# A fitted model's guesses for real and hypothetical materials

Sr2LaNbO6 (C2/m) by ML-r2SCAN (remark: without LO-TO splitting) → top zone-centre optical mode 762 cm^-1
dicobalt germanide (Co$_{2}$Ge) (Pnma, no. 62) by ML-r2SCAN (remark: without LO-TO splitting) → top zone-centre optical mode 304 cm^-1
BeInS$_{4}$Sc (Imma, no. 74) by ML-r2SCAN (remark: without LO-TO splitting) → top zone-centre optical mode 486 cm^-1
C$_{3}$H$_{6}$KO$_{7}$P (P2$_{1}$2$_{1}$2$_{1}$, no. 19) by ML-r2SCAN (remark: without LO-TO splitting) → top zone-centre optical mode 3543 cm^-1